crystal	symmetry	functional	estimated bandgap energy [eV]
Tl2ThSe3	C2/m	ML-HSE06+D3	2.16
Mo12H19LiN5O2S	P-1	ML-HSE06 hybrid DFT	0.24
rhombohedral Br3LiMg	R3c	ML-G0W0 with spin-orbit coupling	6.86
tetragonal AlSb2Zn	P42/mnm	ML-HSE06 hybrid DFT	0.00
cubic O6Ra2RuYb	Fm-3m	ML-HSE06 hybrid DFT	2.67
Na8Si7O18	R-3m	ML-GW (G₀W₀@r2SCAN)	7.77
CsCuVBr6	C2	ML-HSE06 hybrid DFT	1.92
C2H7NO2S	P21/c	ML-DD-r2SCANH with spin-orbit coupling	9.74
triclinic AlCsF11ThZn2	P1	ML-HSE06 hybrid DFT	4.61
monoclinic Al6Be5O14	P21	ML-HSE06 hybrid DFT	7.80
rhombohedral CaCl18Mg2Si3	R-3m	ML-HSE06 hybrid DFT	5.92
monoclinic Bi2CaO6	P21	ML-G0W0 with spin-orbit coupling	1.94
triclinic Cl2CsGaO	P-1	ML-HSE06 hybrid DFT	5.69
orthorhombic Bi2Se2Te	Pmmn	ML-HSE06 hybrid DFT	0.95
monoclinic Ba14SSe37Si7	Cm	ML-HSE06 hybrid DFT	2.17
monoclinic AsO4Y	P21/c	ML-DD-r2SCANH with spin-orbit coupling	7.66